H₁₀BiC₆Cl's ML-estimated average atomic volume is 10.75 Å³. The ML-estimated melting point associated with YN₂ is 1588 K.